Estimates, from a fitted model

# ML-estimated lattice thermal conductivity [W/mK]; ML-estimated modulus of rigidity [GPa]
AgBaInSe3: 0.74 20.0
NaLaTe2 (sodium lanthanum telluride): 1.49 15.9
DyAgAl2: 4.24 50
CuCr3As2Se2: 3.75 34.1
Yb0.94Fe3.8Os0.2Sb12.07 (space group Im-3): 1.19 54
Nd2Ni2F (neodymium nickel fluoride): 3.57 27.4
Cu0.004Ag0.006Bi2S3 (copper silver bismuth sulfide): 0.99 19.6
Nb0.8Co0.2Rh0.8Sb (niobium cobalt rhodium antimonide): 3.47 60
TaCuGeO (space group P4/nmm): 5.2 58
La0.89Fe4Sb12.01O0.01: 1.51 60
TaGeTe3: 1.65 21.2
YbRu2Gd2: 3.15 28.1
Mg7Cu44As23 (magnesium copper arsenide): 0.86 29.5
Ta11Ni2S8: 6.7 58
intermetallic NbCoAl: 11.7 83
KCdAs (potassium cadmium arsenide) (space group P6_3/mmc): 1.85 19.1